Task: estimate the ML-r2SCAN result for triclinic CaMoO4 (P-1) (remark: without LO-TO splitting).
Answer: highest zone-center phonon frequency 951 cm-1

Task: estimate the ML-r2SCAN result for Mo2Te3 (P-1) (remark: without LO-TO splitting).
Answer: highest zone-center phonon frequency 264 cm-1

Q: What does ML-r2SCAN give for orthorhombic La8TiO14 (Pnma) (remark: without LO-TO splitting)?
A: The highest zone-center phonon frequency is 721 cm-1.

Q: What does ML-r2SCAN give for monoclinic Ba2Ti2Cu4As7Ru2Rh10 (Pm) (remark: without LO-TO splitting)?
A: The highest zone-center phonon frequency is 302 cm-1.

Task: estimate the ML-r²SCANh result for orthorhombic Ca2Ta2O7 (Imma) (remark: without LO-TO splitting).
Answer: highest zone-center phonon frequency 928 cm-1

Q: What does ML-r2SCAN give for Hf3Zr2Ti3As4P4 (P3m1) (remark: without LO-TO splitting)?
A: The highest zone-center phonon frequency is 381 cm-1.

Q: What does ML-r2SCAN give for orthorhombic Ga2CoSb (Imm2) (remark: without LO-TO splitting)?
A: The highest zone-center phonon frequency is 272 cm-1.

Task: estimate the ML-r2SCAN result for monoclinic ordered Mg0.5Zn0.5SiO3 (C2/c) (remark: without LO-TO splitting).
Answer: highest zone-center phonon frequency 1044 cm-1

Q: What does ML-r2SCAN give for orthorhombic La7C2Bi3 (Cmmm) (remark: without LO-TO splitting)?
A: The highest zone-center phonon frequency is 399 cm-1.

Q: What does ML-r²SCAN+rVV10 give for triclinic Ba5Sb2PdPb (P-1) (remark: without LO-TO splitting)?
A: The highest zone-center phonon frequency is 147 cm-1.

Task: estimate the ML-r2SCAN result for monoclinic Pt4Si (P2_1/m) (remark: without LO-TO splitting).
Answer: highest zone-center phonon frequency 402 cm-1

Task: estimate the ML-r2SCAN result for triclinic LiScTiO4 (P-1) (remark: without LO-TO splitting).
Answer: highest zone-center phonon frequency 771 cm-1

Task: estimate the ML-r²SCAN+rVV10 result for YBiAlTe3 (P-3m1) (remark: without LO-TO splitting).
Answer: highest zone-center phonon frequency 366 cm-1

Task: estimate the ML-r2SCAN result for rhombohedral BaTiF6 (R-3) (remark: without LO-TO splitting).
Answer: highest zone-center phonon frequency 623 cm-1

Q: What does ML-r²SCAN+rVV10 give for trigonal SrCd2Sb2 (P-3m1) (remark: without LO-TO splitting)?
A: The highest zone-center phonon frequency is 146 cm-1.

Q: What does ML-r²SCAN+U+rVV10 give for triclinic C6H12MnO14As2 (P-1) (remark: without LO-TO splitting)?
A: The highest zone-center phonon frequency is 3609 cm-1.

Task: estimate the ML-r2SCAN result for Y3InO6 (Cmc21) (remark: without LO-TO splitting).
Answer: highest zone-center phonon frequency 625 cm-1

Q: What does ML-r2SCAN give for orthorhombic Mg3Cu2Cd2P4 (Fmm2) (remark: without LO-TO splitting)?
A: The highest zone-center phonon frequency is 356 cm-1.

Task: estimate the ML-r²SCAN+rVV10 result for MgAu2S2 (I-42d) (remark: without LO-TO splitting).
Answer: highest zone-center phonon frequency 380 cm-1

Task: estimate the ML-r2SCAN result for rhombohedral Ni6YRh(BO3)6 (R-3) (remark: without LO-TO splitting).
Answer: highest zone-center phonon frequency 1348 cm-1

Q: What does ML-r2SCAN give for monoclinic Sr2HoCoN6 (P2_1/c) (remark: without LO-TO splitting)?
A: The highest zone-center phonon frequency is 1571 cm-1.

Q: What does ML-r2SCAN give for monoclinic Li4ScOsO6 (C2) (remark: without LO-TO splitting)?
A: The highest zone-center phonon frequency is 704 cm-1.

Q: What does ML-r2SCAN give for hexagonal Sr3Ca2Cu5Ni3P8 (P-6) (remark: without LO-TO splitting)?
A: The highest zone-center phonon frequency is 366 cm-1.

Task: estimate the ML-r²SCAN+rVV10 result for Cd2ZnTe2Se (Cmc21) (remark: without LO-TO splitting).
Answer: highest zone-center phonon frequency 203 cm-1

Task: estimate the ML-HSE06 result for rhombohedral YInTe2 (R-3m) (remark: without LO-TO splitting).
Answer: highest zone-center phonon frequency 172 cm-1

Q: What does ML-r2SCAN give for triclinic Li5AlGa2Te9 (P-1) (remark: without LO-TO splitting)?
A: The highest zone-center phonon frequency is 348 cm-1.

Q: What does ML-r²SCAN+U give for monoclinic Ra2CoSbO6 (C2/m) (remark: without LO-TO splitting)?
A: The highest zone-center phonon frequency is 713 cm-1.

Task: estimate the ML-r²SCAN+rVV10 result for Cd4S3Se (P21212) (remark: without LO-TO splitting).
Answer: highest zone-center phonon frequency 295 cm-1

Task: estimate the ML-r2SCAN result for hexagonal Nb7Ni6B8 (P6/m) (remark: without LO-TO splitting).
Answer: highest zone-center phonon frequency 696 cm-1

Task: estimate the ML-r²SCAN+rVV10 result for orthorhombic ordered Cs0.75Rb0.25SnSb (C222_1) (remark: without LO-TO splitting).
Answer: highest zone-center phonon frequency 190 cm-1

Q: What does ML-r²SCAN+U give for monoclinic Sr2NiMoO6 (C2/m) (remark: without LO-TO splitting)?
A: The highest zone-center phonon frequency is 821 cm-1.

Q: What does ML-r2SCAN give for orthorhombic CaY2Ag2O5 (Pmmn) (remark: without LO-TO splitting)?
A: The highest zone-center phonon frequency is 602 cm-1.